Machine-learning estimates, not calculations

ML-estimated r2SCAN+rVV10 predicts that tetragonal Nb4N5 (100) deposited on tetragonal NbAs (101) has a work of separation W_sep of 2 J m⁻². ML-estimated r2SCAN+rVV10 gives tetragonal Pt2Si (101) deposited on tetragonal Hf2Si (211) a work of separation W_sep of 3.52 J m⁻². ML-estimated r2SCAN+rVV10 predicts that cubic Nb (111) deposited on rhombohedral RbTbS2 (10-14) (remark: this method failed a lab check: work of separation) has a work of separation W_sep of 1.71 J m⁻². ML-estimated r2SCAN+rVV10 gives P6/mmm LaCu2(0001) on P63/mmc Os(10-10) a work of separation W_sep of 3.86 J m⁻². ML-estimated r2SCAN+rVV10 predicts that rhombohedral B13C2 (01-12) deposited on tetragonal Sn (100) has a work of separation W_sep of 1.9 J m⁻². ML-estimated r2SCAN+rVV10 predicts that cubic CdS (100) deposited on orthorhombic Sb2Se3 (101) has a work of separation W_sep of 0.33 J m⁻². ML-estimated r2SCAN+rVV10 gives Pm-3n Nb3Sn(111) on P-3m1 BaMg2As2(0001) (remark: this method failed a lab check: work of separation) a work of separation W_sep of 2.14 J m⁻². ML-estimated r2SCAN+rVV10 gives tetragonal CuAl2 (101) deposited on monoclinic ZrTe3 (001) a work of separation W_sep of 0.86 J m⁻². ML-estimated r2SCAN+rVV10 predicts that P63/mmc Ti2AlN(10-10) on P63/m LaBr3(11-20) (remark: this method failed a lab check: work of separation) has a work of separation W_sep of 0.52 J m⁻². ML-estimated r2SCAN+rVV10 gives tetragonal CuAl2 (101) deposited on rhombohedral Ni3S2 (21-31) a work of separation W_sep of 1.55 J m⁻². ML-estimated r2SCAN+rVV10 gives cubic Th (100) deposited on orthorhombic CaTiO3 (010) (remark: this method failed a lab check: work of separation) a work of separation W_sep of 2.31 J m⁻². ML-estimated r2SCAN+rVV10 predicts that cubic BaTe (100) deposited on trigonal MgI2 (0001) has a work of separation W_sep of 0.21 J m⁻². ML-estimated r2SCAN+rVV10 gives tetragonal Nb5Te4 (100) deposited on orthorhombic Fe3Al2Si4 (010) a work of separation W_sep of 2.21 J m⁻². ML-estimated r2SCAN+rVV10 predicts that hexagonal Ru (0001) deposited on orthorhombic Rh2O3 (010) (remark: this method failed a lab check: work of separation) has a work of separation W_sep of 3.65 J m⁻². ML-estimated r2SCAN+rVV10 gives Be (0001) bonded to S-ended Ti2SC (0001) (211 MAX type) (remark: this method has passed no lab check, and failed one on pairs that react) a work of separation W_sep of 1.5 J m⁻². ML-estimated r2SCAN+rVV10 predicts that orthorhombic Bi2GeO5 (110) deposited on orthorhombic RuP2 (010) has a work of separation W_sep of 1.44 J m⁻². ML-estimated r2SCAN+rVV10 predicts that cubic LaMg2 (111) deposited on trigonal Ti6O (0001) has a work of separation W_sep of 2.82 J m⁻². ML-estimated r2SCAN+rVV10 gives P4/mmm CoPt(100) on Pnma Ni3B(010) a work of separation W_sep of 4.31 J m⁻². ML-estimated r2SCAN+rVV10 predicts that tetragonal Ba3In2O6 (001) deposited on tetragonal MgH2 (100) has a work of separation W_sep of 0.76 J m⁻². ML-estimated r2SCAN+rVV10 gives tetragonal IrO2 (100) deposited on cubic Co2MnGa (111) a work of separation W_sep of 4.16 J m⁻². ML-estimated r2SCAN+rVV10 predicts that cubic YbIn (100) deposited on cubic Cu3TaTe4 (100) (remark: this method failed a lab check: work of separation) has a work of separation W_sep of 1.46 J m⁻². ML-estimated r2SCAN+rVV10 predicts that trigonal HfSe2 (0001) deposited on tetragonal Ca4P2O (101) has a work of separation W_sep of 0.58 J m⁻². ML-estimated r2SCAN+rVV10 predicts that cubic LaTe (100) deposited on cubic SrMg (110) has a work of separation W_sep of 0.79 J m⁻². ML-estimated r2SCAN+rVV10 predicts that rhombohedral RbErO2 (10-14) deposited on rhombohedral YOF (0001) has a work of separation W_sep of 0.59 J m⁻².